These calculated values have been blurred a little, so none is exact

Within approximate HSE, C on O's site next to Ti on Hf's site in HfO2 in Pca21 is found to have an E(+2/-2) - E_VBM of 3.73 eV.
A nearest-neighbor Mg(Al)–C(N) pair in aluminum nitride was studied in approximate HSE, where its E(-1/-2) - E_VBM equals 3.11 eV.
A nearest-neighbor Oᵢ–Oᵢ pair in ordered Hf₀.₅Zr₀.₅O₂ in Pc (alloy in an ordered configuration) was studied in approximate HSE (remark: O_i–O_i(-4) may not be converged), where its E(0/-4) - E_VBM equals 1.75 eV.
Within approximate HSE, Li on Ga's site next to N on O's site in β-Ga2O3 in C2/m (remark: Li_Ga–N_O(+5) has rearranged away from the named sites; the host may rearrange around Li_Ga–N_O(+5); Li_Ga–N_O(+5) may not be converged) is found to have an E(+5/+3) - E_VBM of 0.74 eV.